Estimates, from a fitted model

Columns: ML-estimated C11 [GPa]; ML-estimated thermal conductivity [W/(m K)]; ML-estimated hardness [GPa]; ML-estimated formation enthalpy [eV/atom]; ML-estimated melting point [kelvin]
Li3Si, 70, 8.5, 2.6, -0.25, 1017
Ta0.07W0.93, 509, 103, 6.5, -0.03, 3452
Ba3V2PdO9, 114, 2.03, 4.7, -2.74, 1724
RbH3C3Cl7, 14.8, 1.16, 0.78, -0.61, 321
ZrAu, 193, 36.9, 3.0, -0.59, 1896
Se5O4Br22, 12.9, 0.61, 0.70, -0.24, 302
K2PdBr6, 22.2, 0.78, 0.79, -1.12, 686
Cd2Sn, 67, 37.8, 1.1, -0.01, 522
Mo3Sb6.61Ga0.39, 180, 3.40, 4.7, -0.11, 1409
Nb0.82Mo0.18 (Im-3m), 272, 48.7, 2.1, -0.06, 2433
FeH2, 227, 21.1, 4.2, 0.00, 897
AlNiO2, 356, 93, 11, -2.33, 2097
germanium carbide, 399, 536, 24, 0.12, 2030
YPbO3 (P63cm), 169, 3.77, 6.8, -2.57, 1850
NiAu4, 205, 101, 1.9, 0.03, 1191
Sr0.3Ba0.7ClF, 78, 1.41, 1.1, -3.63, 1260